According to ML-r²SCAN, LaPdSn3 [I4mm] has a bulk resistivity at room temperature of 29.2 μΩ cm.